ML estimates for known or invented materials (not calculations):

Compound & Symmetry & Functional & Real part ε1 of the complex permittivity for 633 nm light \\
\hline
monoclinic Zn₅Rh₂Mg₅ & C2/m, No. 12 & ML-DFT (r2SCAN) & -5.9 \\